These calculated values have been blurred a little, so none is exact.

The value we adopt for the approximate HSE06 hybrid DFT association energy (neutral defects, positive if bound) of In on Si's site next to interstitial Fe in diamond cubic Si (Fd-3m) is about 0.8 eV.
The table lists the approximate HSE06 hybrid DFT association energy (neutral defects, positive if bound) for Ti_Mo–V_S in molybdenite (MoS2) (#194) as 0.5 eV.
The approximate HSE06 hybrid DFT association energy (neutral defects, positive if bound) for Mg_Hf–Zr_Hf in HfO2 (#29) (remark: the host may rearrange around Mg_Hf(0)) is 0.2 eV.
The approximate HSE06 hybrid DFT association energy (neutral defects, positive if bound) for Y_Hf–V_O in monoclinic HfO2 is about 4.08 eV.
Here the association energy (neutral defects, positive if bound) for Al_Ge–S_Ge in diamond-cubic Ge (#227) is given by approximate HSE06 hybrid DFT as about 1.04 eV.
The approximate HSE06 hybrid DFT data give the association energy (neutral defects, positive if bound) for Si_Al–Ti_Al in 2H-AlN as 1.7 eV.
Q: What is the approximate HSE06 hybrid DFT association energy (neutral defects, positive if bound) for As_N–C_N in wurtzite GaN (#186)? A: 0.31 eV.
Based on approximate HSE06 hybrid DFT, the association energy (neutral defects, positive if bound) for Nb_W–V_Se in 2H-WSe2 (#194) is estimated at about 0.40 eV.
Approximate HSE06 hybrid DFT association energy (neutral defects, positive if bound) for Zn on Ga's site next to Zn on Ga's site in zinc-blende GaAs (F-43m): about -0.10 eV.
The predicted association energy (neutral defects, positive if bound) for Si_Ga–Te_As in zinc-blende GaAs (#216), using approximate HSE06 hybrid DFT, is about -0.3 eV.
The approximate HSE06 hybrid DFT functional places the association energy (neutral defects, positive if bound) for Cl_O–Ge_Ga in monoclinic Ga2O3 at -0.17 eV.
What does approximate HSE06 hybrid DFT give for the association energy (neutral defects, positive if bound) of Li_Ga–Li_Ga in wurtzite GaN (remark: the host may rearrange around Li_Ga–Li_Ga(0))? about 1.53 eV.
Approximate HSE06 hybrid DFT puts the association energy (neutral defects, positive if bound) for Hf_Si–K_i in α-quartz SiO2 (remark: the host may rearrange around Hf_Si–K_i(0)) at about 0.79 eV.
Note that the approximate HSE06 hybrid DFT association energy (neutral defects, positive if bound) for Ga_Si–N_O in α-quartz SiO2 (#154) is about 2.10 eV.
Estimated association energy (neutral defects, positive if bound) for As_Si–As_Si in 4H-SiC (remark: a level of As_Si–As_Si(0) may be missing) (approximate HSE06 hybrid DFT): about -0.2 eV.
If you need the association energy (neutral defects, positive if bound) for Sc_Hf–Sc_Hf in monoclinic HfO2, approximate HSE06 hybrid DFT gives 1.43 eV.
Approximate HSE06 hybrid DFT association energy (neutral defects, positive if bound) for S_C–S_C in 4H-SiC (#186): about 0.50 eV.
For Ti on Mo's site next to a vacancy of S in 2H-MoS2 (P63/mmc), the approximate HSE06 hybrid DFT association energy (neutral defects, positive if bound) is 0.45 eV.
